Surrogate-model predictions

{"compound": "LaSe(100)/AlO2H(100) junction", "method": "ML-r²SCAN+rVV10", "remark": "this method failed a lab check: work of separation", "W_sep [J m⁻²]": 0.84}